N4Ni5Au in P4/mmm by ML-DFT (r2SCAN) => predicted band-gap energy 0.00 eV